Learned estimates of DFT results for materials that may not exist (not simulated directly).

With ML-r2SCAN, we obtain for the (121̄) face of monoclinic HoMoO₁₅Ta₃Te (Cm) (from the bulk band edges) (remark: 4f levels left out) an E_vac − E_VBM of 7.9 eV. With ML-r2SCAN, we obtain for monoclinic La₈PdZn₂ (C2/m) a plasma frequency ωp of 2.3 eV. Calculations on amorphous Ga₀.₁₅Ge₀.₄₈As₀.₀₄S₀.₃₃ with ML-HSE06 (remark: a learned potential made the glass) yield a predicted bandgap energy with band tails omitted of 1.8 eV. Calculations on In0.625Al0.375P/InAs on InP(110) with ML-HSE06+SOC (remark: this method failed a lab check) yield a CBO (InAs relative to In₀.₆₂₅Al₀.₃₇₅P) of -0.7 eV. With ML-r2SCAN, we obtain for Ir dissolved in Au at 600 K an intergranular segregation free energy of -0.1 eV. With ML-r²SCAN with HSE06's shift, we obtain for amorphous As₀.₀₅Sb₀.₅₁Te₀.₁₁Se₀.₃₃ (remark: a learned potential made the glass; this method failed a lab check) a predicted optical band gap Eg from the Tauc plot of 0.6 eV. With ML-DD-RSH-CAM, we obtain for Br on Se's site in La3CuSnSe7 (P63) (remark: further charges may be stable) a charge-state transition level (-/0) referenced to the VBM of 1.9 eV. Calculations on the (001) surface of NbO2 (Pnma) with ML-r²SCAN+rVV10 yield a surface energy per unit area of 1.1 J/m². With ML-r2SCAN, we obtain for LaPd₅/BeTe(110) an interface energy of -0.2 J/m². Calculations on triclinic NaO₆PbVZr (P1̄) with ML-r2SCAN yield an ε(0) of 41. Calculations on Mg₃Pd on an amorphous ZrO₂ substrate with ML-r2SCAN (remark: a learned potential made the glass; this method failed a lab check) yield an EWF of 3.5 eV. With ML-r²SCAN+rVV10 with HSE06 band edges, we obtain for trigonal SiTe₂(011̄1)/monoclinic Ta₂O₅(111) (remark: this method failed a lab check) an electron barrier height of 1.2 eV. With ML-r2SCAN, we obtain for a dilute Cu solute in body-centered tetragonal indium an impurity solution energy relative to its pure element of 0.8 eV. Calculations on Np3Te4Se2Cl6 (C2/m) with ML-r²SCAN+rVV10 yield a conduction-band effective mass of 2.6 m0. Calculations on F and O on each other's sites in monoclinic C₆F₂I₁₀O₁₀ (P2₁/c) (charge: 0) with ML-r²SCAN+rVV10 yield an energy required to interchange two atoms on nearby lattice sites of 1.2 eV. Calculations on amorphous Ge26Si3Se51Te20 with ML-r²SCAN with HSE06's shift (remark: a learned potential made the glass; this method failed a lab check) yield a predicted optical band gap Eg from the Tauc plot of 1.2 eV. Calculations on monoclinic AgMn₆O₂₄S₂V₅ (P2₁) with ML-HSE06 yield an electronic contribution to the dielectric constant of 3.8. With ML-r²SCAN+rVV10, we obtain for rhombohedral N₄WZr₃ (R3̄m) a predicted band gap of 0.0 eV. Calculations on a film of CuZn(110) on AlF₃(101̄0) with ML-r²SCAN+rVV10 with HSE06 band edges yield an electron barrier height of 2.4 eV. Calculations on orthorhombic O₆RbTaW (Ima2) with ML-r2SCAN yield an ε_elec from r2SCAN of 4.3. With ML-r²SCAN+U, we obtain for triclinic AcCl₈Cu₂Na (P1̄) a formation energy of -1.6 eV per atom. With ML-r2SCAN, we obtain for hexagonal BPd₂Y (P6₂22) a formation energy of -0.7 eV per atom. With ML-r²SCAN+rVV10 with HSE06 band edges, we obtain for monolayer ZrS2 on Ta2Se (remark: this method failed a lab check) an electron barrier height of 0.3 eV. Calculations on La3Ga2Al2 (C2/m) with ML-r2SCAN yield a plasma frequency ωp of 2.6 eV.